Estimated by a model fitted to DFT

| formula | space group | case | functional | equilibrium binding energy at mid-gap [eV] |
|---|---|---|---|---|
| monoclinic HfO2 | P21/c | Zr_Hf substitutional defect next to substitutional Li on the Hf site | ML-estimated HSE06 | 0.09 |